## Ga2Os3 (space group I4/mmm, #139)
ML-r2SCAN results
plasma energy ħω_p: 4.90 eV